Calculated results with some random noise added

{"compound": "α-quartz SiO2", "system": "complex of magnesium in place of one silicon atom and a F_i interstitial", "method": "approximate HSE06", "remark": "Mg_Si–F_i(-3) may not be converged; Mg_Si–F_i can rearrange into a lower defect", "ε(-2/-3) above the valence band maximum [eV]": 4.27}
{"compound": "bixbyite In2O3", "system": "C on O's site next to F on O's site", "method": "approximate HSE06", "+1/-1 charge-state transition energy above the VBM [eV]": 2.2}
{"compound": "Si-I", "system": "nearest-neighbour configuration of substitutional Bi on the Si site and Bi at a site normally held by Si", "method": "approximate HSE06", "+2/+1 thermodynamic level (from VBM) [eV]": 0.72}
{"compound": "tetragonal SrTiO3", "space_group": "I4/mcm", "system": "F_O-Mg_Ti complex", "method": "approximate HSE06", "remark": "sensitive to the host's soft mode; the perfect host can distort, which the reference lacks; the host may rearrange around F_O–Mg_Ti(+1)", "ε(+1/-1) referenced to the valence band edge [eV]": 0.37}
{"compound": "wurtzite GaN", "system": "complex of C substituting for N and substitutional Zn on the Ga site at nearest-neighbour separation", "method": "approximate HSE06", "+4/-1 level relative to the VBM [eV]": 0.69}
{"compound": "3C-SiC", "system": "nitrogen replacing a carbon atom next to a P_Si substitution", "method": "approximate HSE06", "+2/0 level, VBM-referenced [eV]": 2.2}
{"compound": "sphalerite-type CdTe", "system": "Ag_Cd-As_Te pair", "method": "approximate HSE06", "remark": "the host may rearrange around Ag_Cd–As_Te(0)", "transition level above valence band (+2/0) [eV]": 0.02}
{"compound": "wurtzite AlN", "system": "Si_Al-Ti_Al complex", "method": "approximate HSE06", "energy of the 0/-1 transition above the valence band top [eV]": 5.6}
{"compound": "MgO", "space_group": "Fm-3m", "system": "fluorine substituting for oxygen paired with a hydrogen interstitial", "method": "approximate HSE06", "ε(+2/0) above the valence band maximum [eV]": 3.46}
{"compound": "monoclinic HfO2", "space_group": "P21/c", "system": "C_O-F_i pair", "method": "approximate HSE06", "remark": "C_O–F_i(+4) can rearrange into a lower defect; C_O–F_i(+3) can rearrange into a lower defect; C_O–F_i can rearrange into a lower defect", "+4/+3 ionization level above the VBM [eV]": 1.84}
{"compound": "wurtzite ZnO", "system": "nearest-neighbour configuration of a single N atom replacing O and Ag occupying one Zn site", "method": "approximate HSE06", "E(0/-1) − E_VBM [eV]": 1.14}
{"compound": "α-Al2O3", "system": "Li in place of one Al atom", "method": "approximate HSE06", "0/-1 level, VBM-referenced [eV]": 0.83}
{"compound": "β-Ga2O3", "system": "Be_Ga substitutional defect directly beside the Zr-on-Ga substitution", "method": "approximate HSE06", "transition level above valence band (+1/0) [eV]": 0.44}
{"compound": "zinc-blende SiGe", "space_group": "F-43m", "system": "Ge monovacancy and the V_Ge defect side by side, an ordered alloy", "method": "approximate HSE06", "remark": "v_Ge–v_Ge(-1) can rearrange into a lower defect; v_Ge–v_Ge(-2) can rearrange into a lower defect; a lower state of v_Ge–v_Ge(-2) may be missing", "transition level above valence band (-1/-2) [eV]": 0.97}
{"compound": "cubic BN", "system": "substitutional C on the B site and a vacant B site on neighbouring sites", "method": "approximate HSE06", "ε(0/-1) − E_V [eV]": 2.71}
{"compound": "monoclinic ZrO2", "system": "1NN complex of one Sc atom in place of a host Zr atom with the O monovacancy", "method": "approximate HSE06", "0/-1 level, VBM-referenced [eV]": 4.74}
{"compound": "crystalline InGaZnO4, with Ga and Zn ordered in rows", "system": "nearest-neighbour configuration of a vacancy left by a missing O atom and the Ga_Zn substitutional defect", "method": "approximate HSE06", "ε(+3/+1) − E_V [eV]": 2.34}
{"compound": "bulk 2H-WSe2", "system": "nearest-neighbor pair of P replacing a Se atom and an O_Se substitution", "method": "approximate HSE06", "ε(0/-1) above the valence band maximum [eV]": -0.12}
{"compound": "bixbyite Y2O3", "system": "first-neighbour pair formed by N at a site normally held by O and the N_O substitutional defect", "method": "approximate HSE06", "+2/+1 level relative to the VBM [eV]": 3.17}
{"compound": "HfZrO4", "space_group": "Pc", "system": "nearest-neighbour pair of a vacant O site and a single Ga atom replacing Hf, an ordered alloy", "method": "approximate HSE06", "-1/-2 charge-state transition energy above the VBM [eV]": 5.03}
{"compound": "ZnTe", "space_group": "F-43m", "system": "N_Te-V_Te complex", "method": "approximate HSE06", "remark": "the host may rearrange around N_Te–v_Te(-1); N_Te–v_Te can rearrange into a lower defect", "+1/-1 thermodynamic level (from VBM) [eV]": 1.07}
{"compound": "ZrSiO4", "space_group": "I41/amd", "system": "nearest-neighbour pair of La at a site normally held by Zr and the La_Zr substitutional defect", "method": "approximate HSE06", "ε(+2/0) − E_V [eV]": 0.25}
{"compound": "β-Si3N4", "system": "substitutional Ti on the Si site in the first coordination shell of one H atom in an interstitial position", "method": "approximate HSE06", "energy of the +1/0 transition above the valence band top [eV]": 2.82}
{"compound": "hexagonal La2O3", "space_group": "P-3m1", "system": "Sr at a site normally held by La adjacent to one N atom in place of a host O atom", "method": "approximate HSE06", "remark": "the host may rearrange around N_O–Sr_La(+1)", "transition level above valence band (+1/-1) [eV]": 1.93}